amorphous Zn32Si29Sb22W17 oxide; ML-r²SCAN+rVV10 (remark: a learned potential made the glass); dens. 4.87 g/cm³
Cu15Al4Ge in P4/mmm; ML-r2SCAN; shear elastic modulus 53 GPa
AsRhSe in Pbca, no. 61, (021) face, from the bulk band edges; ML-HSE06; ionization energy 5.68 eV
Mn₂O₄V in P1, no. 1; ML-r²SCAN+U; predicted band gap E_g 0.55 eV
InIrO₄ in P2/c, no. 13, iridium-on-indium antisite defect (IrIn), Δμ at the growth limit of lowest defect ΔH_f; ML-r²SCAN with HSE06 band edges (remark: further charges may be stable); midgap formation energy 0.50 eV
Ca3Ti2O7 in I4/mmm, Ca migration by the interstitial mechanism, charge: 2, path: the easiest; ML-r²SCAN on a learned potential's paths; migration barrier 0.91 eV
Ba₀.₅Sr₀.₅TiO₃–K₀.₅Na₀.₅NbO₃ heterointerface on Sr₀.₅Pb₀.₅ZrO₃(001); an ML model of a dielectric-dependent hybrid with spin–orbit coupling (remark: this method failed a lab check); ΔE_c (K₀.₅Na₀.₅NbO₃ relative to Ba₀.₅Sr₀.₅TiO₃) -0.42 eV
NTa in Fm3̄m, no. 225, (111) face; ML-RPBE; energy of adsorption of OH (GGA-RPBE) -1.29 eV
CaPd₂Zn₂ in I4/mmm, no. 139, (103) face; ML-PBEsol; specific surface energy 1.08 J/m²
Cd2Ru2O7 in Fd-3m; ML-r2SCAN; electron band mass 1.14 mₑ
HfIr in Pnna, no. 52, (100) face; ML-RPBE; energy of adsorption of OOH (GGA-RPBE) 2.13 eV
Ga₉Ru₅Sm₂ in Pmm2, no. 25; ML-r2SCAN; compression modulus 145 GPa
ordered Hg₀.₅Cd₀.₅O₂C₂N₂ in I4̄, no. 82; ML-r2SCAN; E_form -0.32 eV atom⁻¹
Hf4Pt2N in Fd-3m, Pt and Hf on each other's sites, charge: 0; ML-r2SCAN; energy cost of swapping two nearby atoms 2.49 eV
C₃₄H₃₁NO₂ in P1, no. 1; ML-r²SCAN+rVV10; predicted band gap E_g 2.94 eV
Ag₃KNa₂P₂ in R3̄m, no. 166, silver-on-potassium antisite defect (AgK), Δμ at the growth limit of lowest defect ΔH_f; ML-r²SCAN with HSE06 band edges (remark: further charges may be stable); midgap formation energy 1.10 eV
Ba6Sr2V3BiO12 in R-3m, at 300 K; ML-r2SCAN; lattice thermal conductivity without isotope scattering 1.58 W m-1 K-1
Ca₂O₄Si in Pnma, no. 62, calcium vacancy (v(Ca)) diffusion, ion charge: 2, path: the easiest; ML-r²SCAN on a learned potential's paths; migration barrier 0.96 eV
amorphous Ti₀.₈₁La₀.₁₉O₁.₉₀₅; ML-r²SCAN with HSE06's shift (remark: a learned potential made the glass; this method failed a lab check); predicted Tauc band gap 4.15 eV
Hf₂NbPt in P4/mmm, no. 123; ML-HSE06; predicted band gap E_g 0.00 eV
Ba₃In₄La in P4/mmm, no. 123; ML-r2SCAN; compression modulus 29.4 GPa
Ba₁₄Eu₇HfPd₈Sb in P4/mmm, no. 123; ML-r2SCAN; predicted band gap E_g 0.00 eV
CaGeO2 in P21/c; ML-r²SCAN+U; E_form -2.35 eV atom⁻¹
amorphous SiO₂/HfO₂ stack with an oxide layer whose cations are 75% bismuth and 25% tin; ML-r2SCAN (remark: a learned potential made the glass; this method failed a lab check; the HfO2 is largely crystalline); V_t shift -0.538 V
CoO₄Te in Pbcn, no. 60, neutral missing oxygen atom (VO), O-rich; ML-PBE0; formation enthalpy 2.00 eV
amorphous Lu0.7Ca0.3O1.35 on GaN; ML-r²SCAN with hybrid band edges (remark: a learned potential made the glass; this method failed a lab check); electron tunneling barrier 1.33 eV
monolayer SnS2 on Td-WTe2; ML-r²SCAN+rVV10; unrelaxed work of adhesion 0.24 J/m²
MgZrMo3O12 in Pna21; ML-r2SCAN; shear elastic modulus 21.5 GPa
Ca₃W/amorphous HfO₂ gate stack; ML-r2SCAN (remark: a learned potential made the glass; this method failed a lab check); effective gate work function φ_m,eff 3.25 eV
Bi24V2O41 in P222, Mo on V's site; an ML model of the study of a defect (r²SCAN, against HSE06's band edges, with one trapped carrier's self-interaction removed) (remark: further charges may be stable); defect formation energy E_f (E_F at midgap, most favorable chemical potentials) -0.67 eV
KNbO₃–BiScO₃ heterointerface on PbZr₀.₇₅Ti₀.₂₅O₃(001); an ML model of a dielectric-dependent hybrid with spin–orbit coupling (remark: this method failed a lab check); ΔE_c (BiScO₃ relative to KNbO₃) 1.11 eV
amorphous Ta₂O₅-GeO₂-Nb₂O₅ (27.6 mol% GeO₂ and 13.8 mol% Nb₂O₅, balance Ta₂O₅); ML-r²SCAN+rVV10 (remark: a learned potential made the glass); elastic modulus (E) 83 GPa